Output of a DFT surrogate for real and hypothetical materials

Formula, Functional, Valence band offset ΔE_v (positive if lower in La₂TiO₅) [eV]
orthorhombic La₂TiO₅(001) with a cubic CdF₂(110) overlayer, ML-r²SCAN+rVV10 with HSE06 band edges, -2.18